Sr₂CoInO₅ (P6₃/mmc)
functional: ML-r2SCAN+U+rVV10
upper limit of the phonon spectrum: 722 cm-1

BeCr₄CdO₈ (P6₃/mcm)
functional: ML-DFT-r2SCAN
upper limit of the phonon spectrum: 863 cm-1

Zn2HgCdSe4 (I-42m)
functional: ML-r2SCAN+rVV10
upper limit of the phonon spectrum: 228 cm-1

BiNi₂PtO₆ (R3)
functional: ML-r2SCAN+U
upper limit of the phonon spectrum: 608 cm-1

LiMgPdSn-type MnFeCoGe
functional: ML-DFT-r2SCAN
upper limit of the phonon spectrum: 315 cm-1

Li₁₈Cd₃C₆Cl₁₆ (P6₃)
functional: ML-DFT-r2SCAN
upper limit of the phonon spectrum: 1623 cm-1

Sr2As2O7 (Imma)
functional: ML-DFT-r2SCAN
upper limit of the phonon spectrum: 824 cm-1

PaCl5 (C2/c)
functional: ML-r2SCAN+rVV10
upper limit of the phonon spectrum: 373 cm-1

YMg₆S₈ (R3̄)
functional: ML-DFT-r2SCAN
upper limit of the phonon spectrum: 388 cm-1

Mg₅As₄P₄ (C2/m)
functional: ML-DFT-r2SCAN
upper limit of the phonon spectrum: 458 cm-1

YIrAl (Pnma)
functional: ML-DFT-r2SCAN
upper limit of the phonon spectrum: 323 cm-1

lanthanum(III) oxide (R3̄c)
functional: ML-DFT-r2SCAN
upper limit of the phonon spectrum: 540 cm-1

SrSeSb (P63/mmc)
functional: ML-DFT-r2SCAN
upper limit of the phonon spectrum: 198 cm-1

CsRbSnN₆O₁₈ (C2/m)
functional: ML-DFT-r2SCAN
upper limit of the phonon spectrum: 1616 cm-1

RhGa₂ (P6₃/mmc)
functional: ML-DFT-r2SCAN
upper limit of the phonon spectrum: 256 cm-1

Sc₄Co₂O (I4/mmm)
functional: ML-DFT-r2SCAN
upper limit of the phonon spectrum: 488 cm-1

NiRhZn3 (Cmcm)
functional: ML-DFT-r2SCAN
upper limit of the phonon spectrum: 261 cm-1

tetragonal TmAgTe₂
functional: ML-r2SCAN+rVV10
upper limit of the phonon spectrum: 166 cm-1

Ga₃Co₂Ni₉As₁₉ (I4̄)
functional: ML-DFT-r2SCAN
upper limit of the phonon spectrum: 301 cm-1

BaPd₂ (Imma)
functional: ML-DFT-r2SCAN
upper limit of the phonon spectrum: 167 cm-1

Sn₂NbAsP₆O₂₄ (P1)
functional: ML-DFT-r2SCAN
upper limit of the phonon spectrum: 1291 cm-1

CaPd2F6 (P-1)
functional: ML-r2SCAN+rVV10
upper limit of the phonon spectrum: 562 cm-1

Ca₃Rh₄P₄ (Immm)
functional: ML-DFT-r2SCAN
upper limit of the phonon spectrum: 410 cm-1

holmium orthoaluminate perovskite
functional: ML-DFT-r2SCAN
upper limit of the phonon spectrum: 770 cm-1